Co5Cu2Ga2 [No. 12]
functional: ML-r2SCAN
Im ε_inter at ħω = 1 eV: 35

Cs2K3TlI6 [No. 12]
functional: ML-r2SCAN+rVV10 shifted to the HSE06 gap
estimated energy difference ΔE (absorption onset minus band gap): 0.08 eV